Machine-learning estimates, not calculations

ML-predicted r²SCAN+rVV10 gives cubic C(100) on CaZnF<sub>4</sub>(001) a W<sub>sep</sub> of 0.4 J/m2.

ML-predicted r²SCAN+rVV10 gives Au(111) on Zr<sub>5</sub>Al<sub>3</sub>C(0001) a W<sub>sep</sub> of 3.29 J/m2.